Machine-learning estimates for materials that may not exist.

We ran ML-r2SCAN meta-GGA on Y4SrBaO8(010) surface (Pmc21, #26) and found that its ionization potential (IP) is 4.8 eV. We ran ML-r²SCAN+rVV10 on Si3BP5(01-1) surface (P1, #1) and found that its ionization potential (IP) is 5.4 eV. We ran ML-r2SCAN meta-GGA on MgNaP(110) surface (F-43m, #216) and found that its ionization potential (IP) is 4.1 eV. We ran ML-r²SCAN+rVV10 on the (100) surface of C13H16N2O4 (P-1) and found that its ionization potential (IP) is 5.3 eV. We ran ML-r²SCAN+rVV10 on AlSc4Y3H6O9(100) surface (P-4m2, #115) and found that its ionization potential (IP) is 5.3 eV. We ran ML-r2SCAN meta-GGA on Ba4TeSeS2(201) surface (C2, #5) and found that its ionization potential (IP) is 4.4 eV. We ran ML-r2SCAN meta-GGA on the (001) surface of Mg16Hf7ZrO32 (C2/m) and found that its ionization potential (IP) is 6.2 eV. We ran ML-r²SCAN+rVV10 on Ni9Li2NaO12(010) surface (C2/c, #15) and found that its ionization potential (IP) is 4.6 eV.